# Approximate values from a learned model for possibly hypothetical materials (not calculations)

ML-r2SCAN+rVV10 run on Ag(001) on a SiC(110) (zinc blende type) substrate (remark: this method failed a lab check) finished: work of separation (WoS) = 1.84 J m-2
ML-r2SCAN+rVV10 run on Cr(110) on V2C(111) (ζ-Fe2N structure) (remark: this method failed a lab check) finished: work of separation (WoS) = 3.79 J m-2
ML-r2SCAN+rVV10 run on CuZn(110) on an orthorhombic perovskite-structured CaTiO3(001) substrate (remark: this method failed a lab check) finished: work of separation (WoS) = 0.86 J m-2
ML-r2SCAN+rVV10 run on Co(0001) on a molybdenum disilicide-structured WSi2(101) substrate (remark: this method failed a lab check) finished: work of separation (WoS) = 4.05 J m-2
ML-r2SCAN+rVV10 run on Ir(001) on Pd2Si(0001) (Fe2P structure) (remark: this method failed a lab check) finished: work of separation (WoS) = 4.06 J m-2
ML-r2SCAN+rVV10 run on Tl(0001) on a ZrO2-terminated cubic perovskite-structured BaZrO3(001) substrate (remark: this method failed a lab check) finished: work of separation (WoS) = 0.59 J m-2
ML-r2SCAN+rVV10 run on V(110) on a SiO2(001) (α-cristobalite type) substrate (remark: this method failed a lab check) finished: work of separation (WoS) = 3.06 J m-2
ML-r2SCAN+rVV10 run on Re(0001) on C-ended Ti3AlC(111) (antiperovskite structure) (remark: this method failed a lab check) finished: work of separation (WoS) = 5.31 J m-2
ML-r2SCAN+rVV10 run on W(110) on an orthorhombic perovskite-structured LaScO3(001) substrate (remark: this method failed a lab check) finished: work of separation (WoS) = 2.08 J m-2
ML-r2SCAN+rVV10 run on Ni(001) on a rock salt-structured BaO(001) substrate (remark: this method failed a lab check) finished: work of separation (WoS) = 1.18 J m-2
ML-r2SCAN+rVV10 run on Ca(001) on an Al2O3(0001) (corundum type) substrate (remark: this method failed a lab check) finished: work of separation (WoS) = 1.58 J m-2
ML-r2SCAN+rVV10 run on NiAl(110) on a scheelite-structured CaMoO4(112) substrate (remark: this method failed a lab check) finished: work of separation (WoS) = 0.70 J m-2
ML-r2SCAN+rVV10 run on Al(111) on a ZrO2(101) (tetragonal zirconia type) substrate (remark: this method failed a lab check) finished: work of separation (WoS) = 1.11 J m-2
ML-r2SCAN+rVV10 run on La(001) on WO3(010) (monoclinic tungsten trioxide structure) (remark: this method failed a lab check) finished: work of separation (WoS) = 3.59 J m-2
ML-r2SCAN+rVV10 run on Ca(111) on a matlockite-structured LaOBr(001) substrate (remark: this method failed a lab check) finished: work of separation (WoS) = 0.32 J m-2
ML-r2SCAN+rVV10 run on Nb(110) on a rhenium diboride-structured ReB2(10−10) substrate (remark: this method failed a lab check) finished: work of separation (WoS) = 5.48 J m-2
ML-r2SCAN+rVV10 run on RuAl(110) on LaB6(111) (calcium hexaboride structure) (remark: this method failed a lab check) finished: work of separation (WoS) = 2.68 J m-2
ML-r2SCAN+rVV10 run on Pt(111) on a C40-structured TaSi2(0001) substrate (remark: this method failed a lab check) finished: work of separation (WoS) = 5.23 J m-2
ML-r2SCAN+rVV10 run on Fe(110) on a CrB-structured TaB(101) substrate (remark: this method failed a lab check) finished: work of separation (WoS) = 4.51 J m-2
ML-r2SCAN+rVV10 run on Rh(111) on a fluorite-structured CeO2(110) substrate (remark: this method failed a lab check) finished: work of separation (WoS) = 1.69 J m-2
ML-r2SCAN+rVV10 run on NiAl(110) on a wurtzite-structured ZnO(11−20) substrate (remark: this method failed a lab check) finished: work of separation (WoS) = 1.58 J m-2
ML-r2SCAN+rVV10 run on In(101) on an orthorhombic perovskite-structured YAlO3(010) substrate (remark: this method failed a lab check) finished: work of separation (WoS) = 1.44 J m-2
ML-r2SCAN+rVV10 run on Ru(0001) on a ζ-Fe2N-structured W2C(111) substrate (remark: this method failed a lab check) finished: work of separation (WoS) = 4.37 J m-2
ML-r2SCAN+rVV10 run on CuPd(110) on BeO(10−10) (wurtzite structure) (remark: this method failed a lab check) finished: work of separation (WoS) = 0.88 J m-2